Crystal  Space group  Case  Functional  Remark  Transition level above valence band (+1/0) [eV]
KGeTaO5  Pnna  Ta on Ge's site  ML-r2SCAN with HSE06 band edges  further charges may be stable  4.8
Pt2 S3 Sr1  P41212  Gd on the Sr site  ML-HSE06  further charges may be stable; 4f levels left out  2.0
CaPdP2O7  Imma  Cl on O's site  ML-r2SCAN with HSE06 band edges  further charges may be stable  1.1
MgMoO4·H2O  P-1  vanadium on the Mg site  ML-r2SCAN with HSE06 band edges  further charges may be stable  4.1
kesterite copper magnesium tin selenide  -  Mn on the Mg site  ML-r2SCAN with HSE06 band edges  further charges may be stable  0.2
Ca2Sn  Pnma  Y on Ca's site  ML-r2SCAN with HSE06 band edges  further charges may be stable  0.4
Mg3P2  Ia-3  S on P's site  ML-r2SCAN with HSE06 band edges  further charges may be stable  2.3
Al2 Ba1 Te4  P4/nbm  Al on the Te site  ML-HSE06  further charges may be stable  1.4
ZnRh2Se4  Fd-3m  Al on Zn's site  ML-r2SCAN with HSE06 band edges  further charges may be stable  1.3
stannite Ag2CdSnS4  -  Cd on the Ag site  ML-r2SCAN with HSE06 band edges  further charges may be stable  1.3
Al3 Ga1 N4  Pmn21  Ge on the Ga site  ML-r2SCAN with HSE06 band edges  further charges may be stable  4.5
Be1 Mg3 Te4  P-4m2  Be on the Te site  ML-DD-RSH-CAM  further charges may be stable  1.9